Machine-learning estimates, not calculations

| formula | method | remark | separation work [J m⁻²] |
|---|---|---|---|
| 6H silicon carbide (0001)B/magnesium silicon arsenide (100) stack | surrogate r2SCAN+rVV10 | - | 2.6 |
| NdPt$_{2}$(111)/cadmium telluride (111)A stack | surrogate r2SCAN+rVV10 | this method failed a lab check: work of separation | 1.81 |
| tantalum(100)/tungsten mononitride (10-10) stack | surrogate r2SCAN+rVV10 | - | 4.1 |
| NbRh$_{3}$(110)/aluminum arsenide (100) stack | surrogate r2SCAN+rVV10 | this method failed a lab check: work of separation | 3.51 |
| δ-NbN(100)/CoGa$_{3}$(001) stack | surrogate r2SCAN+rVV10 | - | 2.05 |
| tantalum nitride (11-20) (P-62m)/cobalt monosilicide (100) stack | surrogate r2SCAN+rVV10 | - | 2.08 |
| copper germanium telluride (010)/Ti$_{2}$GaN(10-10) stack | surrogate r2SCAN+rVV10 | - | 1.18 |
| Pm-3m Ni3Si(110) on R-3m SrZrN2(10-14) | surrogate r2SCAN+rVV10 | this method failed a lab check: work of separation | 2.93 |
| I4/m Hf5Te4(110) on P63/mmc Er(10-10) | surrogate r2SCAN+rVV10 | - | 1.72 |
| R-3m PtCoO2(01-12) on Fm-3m ThGe(100) | surrogate r2SCAN+rVV10 | - | 2.59 |
| SrMg$_{2}$Sb$_{2}$(0001)/zinc fluoride (101) stack | surrogate r2SCAN+rVV10 | - | 0.91 |
| copper germanium telluride (101)/gallium(III) sulfide (010) stack | surrogate r2SCAN+rVV10 | this method failed a lab check: work of separation | 0.51 |